Estimated by a model fitted to DFT

Q: What does ML-estimated r2SCAN+rVV10 give for cubic ScS (100) on cubic GeTe (100) (remark: this method failed a lab check: work of separation)?
A: The separation work is 0.73 J/m2.

Task: estimate the ML-estimated r2SCAN+rVV10 result for cubic ScPt (110) on cubic HfC (100).
Answer: separation work 2.37 J/m2

Task: estimate the ML-estimated r2SCAN+rVV10 result for cubic Fe (110) on orthorhombic PbO (100) (remark: this method failed a lab check: work of separation).
Answer: separation work 1.01 J/m2

Task: estimate the ML-estimated r2SCAN+rVV10 result for I41/amd MoB(001) on P63/mmc MoS2(0001) (remark: this method failed a lab check: work of separation).
Answer: separation work 0.71 J/m2

Task: estimate the ML-estimated r2SCAN+rVV10 result for cubic Fe4N (100) on hexagonal WS2 (0001) (remark: this method failed a lab check: work of separation).
Answer: separation work 1.44 J/m2

Task: estimate the ML-estimated r2SCAN+rVV10 result for I4/mmm NbGa3(101) on Fm-3m Yb(111).
Answer: separation work 2.5 J/m2

Task: estimate the ML-estimated r2SCAN+rVV10 result for P63/mmc Ti2InN(0001) on P42/n Zr3Si(100).
Answer: separation work 3.68 J/m2

Task: estimate the ML-estimated r2SCAN+rVV10 result for Fm-3m YSe(100) on P63/mmc InGaO3(11-20) (remark: this method failed a lab check: work of separation).
Answer: separation work 2.46 J/m2